Crystal, Symmetry, System, Functional, Remark, Result
"junction between Ba0.5Pb0.5TiO3 and Ba0.5Pb0.5Hf0.25Ge0.75O3, strained to KSbO3 (001)", -, -, an ML model of a dielectric-dependent hybrid + SOC, this method failed a lab check, conduction band offset (Ba0.5Pb0.5Hf0.25Ge0.75O3 relative to Ba0.5Pb0.5TiO3) 0.34 eV
triclinic Sr4Hf3SnO12, P-1, "Sb-for-Sn substitution, growth conditions giving the lowest defect formation energy", ML-r²SCAN with HSE06 band edges, further charges may be stable, formation energy for EF in the middle of the band gap -0.45 eV
non-crystalline Si0.88Ta0.12O1.185N0.584, -, -, ML-r²SCAN with HSE06's shift, a learned potential made the glass; this method failed a lab check, predicted Tauc-plot optical bandgap 4.02 eV
amorphous Ge52Ti36Al6Te6 oxide, -, -, ML-r²SCAN+rVV10, a learned potential made the glass, ΔE_form -2.31 eV/atom